Calculated results with some random noise added

approximate HSE06 gives the first-neighbour pair formed by a single Hf atom replacing Ge and substitutional N on the O site in quartz-type GeO2 a neutral-state association energy of -0.98 eV.

approximate HSE06 gives O on P's site next to Zn on In's site in zinc-blende InP an energy gain upon O_P(+1) + Zn_In(-1) → O_P–Zn_In(0) of 0.93 eV.

approximate HSE06 gives the Ga_Al substitutional defect immediately neighbouring substitutional F on the O site in θ-Al2O3 a binding energy (positive if they attract) (F_O(+1) + Ga_Al(0) → F_O–Ga_Al(+1)) of -0.3 eV.

approximate HSE06 gives a S atom occupying a Si site next to Zn in place of one Si atom in silicon a fixed-charge binding energy (q = +1) of 1.41 eV.

approximate HSE06 predicts that the nearest-neighbour pair of an interstitial F atom and In substituting for Hf in monoclinic HfO2 (remark: In_Hf–F_i can rearrange into a lower defect; F_i can rearrange into a lower defect) has an energy gain upon In_Hf(-1) + F_i(-1) → In_Hf–F_i(-2) of -0.31 eV.

approximate HSE06 predicts that C on Si's site next to Ga on Si's site in 4H-SiC has an association energy for C_Si(0) + Ga_Si(-1) → C_Si–Ga_Si(-1) of -0.35 eV.

approximate HSE06 gives tin at a gallium site paired with the oxygen vacancy in crystalline InGaZnO4, with Ga and Zn ordered in rows a binding energy of the complex formed via Sn_Ga(+1) + v_O(0) → Sn_Ga–v_O(+1) of 0.95 eV.

approximate HSE06 gives the first-neighbour pair formed by one Sr atom in place of a host Hf atom and an interstitial H atom in HfZrO4 (Pc) (an ordered alloy) (remark: the host may rearrange around Sr_Hf–H_i(+1)) a complex binding energy for total charge +1 of 0.3 eV.